Learned estimates of DFT results for known or invented materials:

compound, symmetry, system, method, remark, result
(1-10) Li4Cr3Ti3V2O16 surface, P1, -, ML-r2SCAN meta-GGA, -, surface energy 1.18 J/m²
Ca3(BO3)(OH)3, P6_3/m, -, ML-r2SCAN meta-GGA, without LO-TO splitting, highest zone-center phonon 3729 cm⁻¹
CsPO3, Fd-3m, -, ML-r2SCAN meta-GGA, -, hole mass 5.1 m_e
LiMoFeO4, Imma, at 300 K, ML-r2SCAN+U, -, isotopically pure lattice thermal conductivity 11.0 W/(m K)
C15H13Cl2NOS, P-1, -, ML-r2SCAN meta-GGA, -, mean lattice thermal conductivity with one isotope of each element at 300 K by the Boltzmann equation in r2SCAN 1.31 W/(m K)
Dy2ScGe2, Cm, -, ML-r2SCAN meta-GGA, 4f levels left out, predicted band gap 0.00 eV
K2Na3Ta2Ag6O6F9, I4mm, -, ML-DD-RSH-CAM with spin-orbit coupling, -, predicted band gap 4.07 eV
(001) MnCoBi4 surface, P2_12_12, -, ML-r2SCAN+rVV10, -, work function 4.23 eV
CsK6Rb2In3As6, Fm-3m, "In migration by the vacancy mechanism, charge: 2, path: the easiest", ML-r2SCAN+rVV10 on a learned potential's paths, -, migration barrier 1.22 eV
glassy gallium lanthanum calcium oxide (Ga0.7La0.17Ca0.13O1.435), -, -, ML-r2SCAN with HSE06's shift, a learned potential made the glass; this method failed a lab check, predicted Tauc gap 4.15 eV
Hf(0001)/single-layer α-In2Se3 (octahedral In down) junction, -, -, ML-r2SCAN+rVV10 with HSE06 band edges, this method failed a lab check, electron barrier 0.40 eV
RuAl(110) on top of Ti-ended Ti2SnC(0001) (211 MAX structure), -, -, ML-r2SCAN+rVV10, this method failed a lab check, work of separation 4.97 J/m²
ordered Ta0.5Nb1.5S3, P6_322, "neutral missing niobium atom, Nb-rich", ML-r2SCAN+rVV10, -, formation energy 4.81 eV
(111) Y2MnF8 surface, C2/m, from the bulk band edges, ML-r2SCAN+U, -, ionization energy 6.80 eV
Tl2YO2, P-3m1, -, ML-r2SCAN meta-GGA, -, shear modulus 18.4 GPa
LiMoO2(AsO4), P21/c, -, ML-r2SCAN meta-GGA, -, hole mass 6.3 m_e